In place of calculations or measurements, all entries below give a machine-learned model's estimate of what the named method would yield. Some random noise has been added.

The surrogate HSE06 data give the binding energy of the complex (energy cost of separating the pair) for neutral defects for Pd on Al's site next to Re on Al's site in theta-Al2O3 (C2/m) as about 1.6 eV.
Method: surrogate HSE06; property: binding energy E_b for neutral pair from neutral constituents (> 0 is attractive); structure: a nearest-neighbor Ti_i–Cr_i pair in fluorite calcium difluoride; value: about 0.3 eV.
Surrogate HSE06 | the complex formed by Au on the Al site and Sb on the N site in wurtzite AlN | association energy (positive if bound) for neutral pair from neutral constituents | 2.74 eV
The value we adopt for the surrogate HSE06 binding energy (positive if they attract) (between neutral defects) of the complex formed by a Br atom occupying a N lattice site and Nb at an interstitial site in β-trisilicon tetranitride is -0.44 eV.
The entry for P on Ti's site next to interstitial Li in tetragonal SrTiO3 (I4/mcm) records the surrogate HSE06 Eb (neutral defects, positive if bound) as about 0.9 eV.
The surrogate HSE06 prediction for the association energy for neutral defects (energy released on pairing) of Co on Ti's site next to Sb on O's site in rutile TiO2 (P42/mnm) is 2.18 eV.
If you need the binding energy (positive if they attract) (between neutral defects) for the Sb_{O}-O_{i} associate in hexagonal La2O3, surrogate HSE06 gives about 0.8 eV.
For Br(C)–In(Si) in 3C-SiC (No. 216), the pairing energy (neutral pair from neutral constituents, positive = bound) expected from surrogate HSE06 is about 3.1 eV.
Turning to the Bi(N)–Sn(B) complex in hexagonal boron nitride, the surrogate HSE06 pair binding energy for neutral pair from neutral constituents (energy cost of separating the pair) amounts to about 2.5 eV.
The binding energy (positive if they attract) (between neutral defects) that surrogate HSE06 assigns to the hydrogen-rhenium pair (H_O–Re_Zr) in monoclinic zirconium(IV) oxide is about 0.5 eV.
In the surrogate HSE06 description of the O-Li pair (O$_\text{i}$–Li$_\text{Mo}$) in molybdenite (MoS$_{2}$) (P6$_{3}$/mmc, No. 194), the binding energy of the complex for neutral pair from neutral constituents (isolated defects minus complex) is 0.7 eV.
